Machine-learning estimates, not calculations

- ferroelectric orthorhombic ZrO2(110) with a HfSi(001) overlayer: ML-r²SCAN+rVV10 (remark: this method failed a lab check: work of separation) work of separation (WoS) 1.8 J/m²